formula	functional	remark	result
amorphous Ga32Sb10Se58	ML-DFT (r2SCAN)	a learned potential made the glass	static relative permittivity 14.8
Sb(0001)/monolayer MoSSe (S side down) junction	ML-r²SCAN+rVV10	-	ideal work of separation (unrelaxed) 0.26 J/m2
amorphous As25Sb21Si7Te35S12	an ML model of a learned potential	-	mass density 5.00 g cm⁻³
interface of InAs1−xPx (x = 0.5) with AlAs1−xPx (x = 0.875), strained to InAs0.6875P0.3125 (001)	ML-HSE06 with spin–orbit coupling	this method failed a lab check	conduction band lineup (second layer measured from the first layer) 0.26 eV